Estimates, from a fitted model

# ML-estimated formation enthalpy [eV per atom]; ML-estimated bulk modulus [GPa]
Nb4Sn = -0.15, 166
VSi<sub>5</sub> = -0.19, 139
Br₆Cs₃Gd [Fm3̄m] = -2.1, 14.0
K<sub>6</sub>MnPd<sub>2</sub>F<sub>18</sub> = -2.5, 23.9
Ti<sub>0.88</sub>Lu<sub>0.12</sub>O<sub>1.9174</sub> = -3.4, 186
NdMn<sub>2</sub>CrB<sub>4</sub>O<sub>11</sub> = -2.7, 160
Zn<sub>2</sub>BiBr<sub>7</sub> = -0.9, 15.8
SrEu<sub>2</sub> [Fd-3m, cubic] = -0.09, 12.5
Dy<sub>2</sub>Se<sub>5</sub>O<sub>13</sub> = -1.7, 39.7
MgGa<sub>2</sub>Te<sub>4</sub> = -0.60, 30.4
NaTbF<sub>4</sub> = -4.0, 78
RbMn<sub>0.05</sub>Pb<sub>1.95</sub>Cl<sub>5</sub> = -1.5, 18.3
RhBi3 [Im-3] = -0.17, 72
AuPt = 0.03, 227
nickel dihydride = 0.01, 144
Ba<sub>2</sub>TlGe<sub>2</sub>F<sub>13</sub> = -3.2, 40.0
NaCu<sub>0.14</sub>Hf<sub>1.86</sub>O<sub>4</sub> = -3.3, 143
MnIn<sub>6</sub>O<sub>11</sub> = -1.9, 193
Be<sub>2</sub>S = -0.69, 92
HfPtS<sub>4</sub> = -1.0, 47.3
ErIO = -3.0, 41.5
CeN<sub>2</sub> = -1.3, 175
TaCu3 = 0.03, 165
bromine pentoxide = 0.03, 17.1